Estimates for ideal, clean interfaces

cubic YH2(110) grown on trigonal Li2CeP2(0001) by surrogate r2SCAN+rVV10 (remark: this method failed a lab check: work of separation) → work of separation 1.46 J/m²
tetragonal NbP(103) grown on δ-Ni2Si(100) by surrogate r2SCAN+rVV10 → work of separation 3.46 J/m²
orthorhombic SrSn(111) grown on cubic Fe(110) by surrogate r2SCAN+rVV10 → work of separation 2.22 J/m²
hexagonal Hf(0001) grown on rutile RuO2(100) by surrogate r2SCAN+rVV10 → work of separation 6.44 J/m²
cubic HfW2(110) grown on cubic GaSb(110) by surrogate r2SCAN+rVV10 (remark: this method failed a lab check: work of separation) → work of separation 3.01 J/m²
L12 VRh3(100) grown on rock-salt LiF(100) by surrogate r2SCAN+rVV10 (remark: this method failed a lab check: work of separation) → work of separation 0.5 J/m²
orthorhombic Pd3S(001) grown on orthorhombic TiSi(110) by surrogate r2SCAN+rVV10 → work of separation 3.39 J/m²
monoclinic Pb2O3(100) grown on hexagonal ZnO(11-20) by surrogate r2SCAN+rVV10 → work of separation 0.99 J/m²
hexagonal Zn(0001) grown on cubic Ca(100) by surrogate r2SCAN+rVV10 → work of separation 1.52 J/m²
rock-salt InTe(100) grown on cubic SrTl(100) by surrogate r2SCAN+rVV10 → work of separation 1.58 J/m²
tetragonal CoPt(001) grown on δ-NbN(100) by surrogate r2SCAN+rVV10 → work of separation 2.9 J/m²
tetragonal InBi(001) grown on MAX-phase Zr2InN(10-10) by surrogate r2SCAN+rVV10 → work of separation 1.2 J/m²
cubic ZrN(100) grown on pyrite-type RuTe2(100) by surrogate r2SCAN+rVV10 (remark: this method failed a lab check: work of separation) → work of separation 1.74 J/m²
fcc Al(110) grown on CsCl-type PrHg(110) by surrogate r2SCAN+rVV10 → work of separation 2.03 J/m²
fcc Ag(110) grown on rhombohedral KSmS2(0001) by surrogate r2SCAN+rVV10 (remark: this method failed a lab check: work of separation) → work of separation 0.28 J/m²
P6/mmm SrPd5(10-10) on P63/mmc Ti3SiC2(0001) by surrogate r2SCAN+rVV10 → work of separation 5.12 J/m²
Fm-3m Ba2MgWO6(100) on P-3m1 TiS2(0001) by surrogate r2SCAN+rVV10 → work of separation 0.6 J/m²
fluorite-type PtIn2(110) grown on hexagonal Ti2AlC(0001) by surrogate r2SCAN+rVV10 → work of separation 3.34 J/m²
tetragonal TiAl3(001) grown on cubic BeSe(100) by surrogate r2SCAN+rVV10 (remark: this method failed a lab check: work of separation) → work of separation 2.12 J/m²
rock-salt LiI(110) grown on vacancy-ordered double perovskite Cs2ZrCl6(110) by surrogate r2SCAN+rVV10 → work of separation 0.21 J/m²
cubic VH2(110) grown on hexagonal Ti(10-10) by surrogate r2SCAN+rVV10 → work of separation 3.98 J/m²
fcc Al(100) grown on hexagonal MoC(11-20) by surrogate r2SCAN+rVV10 → work of separation 3.64 J/m²
α-MoGe2(001) grown on tetragonal Mo3B2(110) by surrogate r2SCAN+rVV10 → work of separation 4.45 J/m²
orthorhombic Cu3Sn(001) grown on orthorhombic CrB(111) by surrogate r2SCAN+rVV10 → work of separation 2.21 J/m²